KSn₂MoF₈ (space group P1̄, no. 2), (001) face, from the bulk band edges / ML-r²SCAN+U / ionization potential 5.38 eV